Learned estimates of DFT results for possibly hypothetical materials:

formula  method  remark  estimated gap with tail states [eV]
glassy Si18.3Ti17.6O48.7N15.4  ML-hybrid DFT (HSE06)  a learned potential made the glass  3.1